Approximate values: calculated results with some random noise added.

The approximate DFT-HSE06 data give the binding energy Eb (n-type limit, EF = Ec, positive if bound) for the (In(Ga) + Be(Ga)) complex in gallium arsenide as -0.05 eV.
In this work, the W_sep (unrelaxed) for crystalline Ir3Ti on an amorphous Al2O3 substrate (remark: a learned potential made the glass) at the approximate DFT-r2SCAN level is 2.91 J m-2.
Applied to the (Sc(Ga) + Mn(Ga)) complex in gallium nitride, approximate DFT-HSE06 gives the binding energy Eb (neutral defects, positive if bound) as -0.1 eV.
If you need the conduction-band offset (InSe minus GeBi2Te4) for an InSe/GeBi2Te4 van der Waals heterostructure, approximate r²SCAN+rVV10 with HSE06 band edges gives 0.53 eV.
The approximate DFT-r2SCAN minimum energy found with respect to the nearest pair for charge +1 and defect–defect distance 4.52 Å for In on Hf's site next to a vacancy of O in monoclinic HfO2 (P21/c) is 0.57 eV.
The value we adopt for the approximate r²SCAN+rVV10 with HSE06 band edges conduction-band offset (LaOBr minus arsenene) of a LaOBr/arsenene van der Waals heterostructure is 0.5 eV.
